1. triclinic CaGe₂O₅ (101̄) grown on monoclinic As₂S₃ (010): ML-r²SCAN+rVV10 with HSE06 band edges conduction-band offset (film minus the substrate) 0.06 eV
2. Ag₅PS₅ (C2/m): ML-r²SCAN V/N 19.6 Å³ per atom
3. HfZr6Ir5 (Cmmm): ML-r²SCAN real permittivity ε′ at 633 nm -5.3
4. YWN3 (P21/m), V on Y's site: ML-HSE06 (remark: further charges may be stable) (+/0) donor level below the conduction band 1.13 eV
5. Al₃Mg₈ (C2/m): ML-r²SCAN universal anisotropy index A^U 0.218
6. RhLaSi (P4/nmm): ML-r²SCAN real permittivity ε′ at 633 nm 2.9
7. IrNi₁₉Al₂La₂ (P4₂/nnm): ML-r²SCAN cohesive energy of the solid 4.84 eV per atom
8. amorphous Si11Ge18Te50S21: ML-r²SCAN+rVV10 (remark: a learned potential made the glass) mean coordination number (MCN) 2.6
9. MgGa2Zn6 (P6/mmm): ML-r²SCAN stiffness matrix element C33 92 GPa
10. IrPtC (P4₂/mmc): ML-r²SCAN B/G ratio 2.87
11. Sn₂MgSc₂ (P4/mbm): ML-r²SCAN ε″ (interband, 3 eV) 13.8
12. Sc₄Si₅GeTe₈ (P6₃/mmc): ML-optB86b-vdW V/N 25.5 Å³ per atom